crystal; symmetry; system; functional; remark; result
(110)-oriented tricalcium disilicate surface; P21/c; from the bulk band edges; ML-r²SCAN; -; ionization potential (IP) 6.43 eV
monolayer GeSe on ZrC(100); -; -; ML-r2SCAN+rVV10 with HSE06 band edges; this method failed a lab check; n-type barrier height 1.08 eV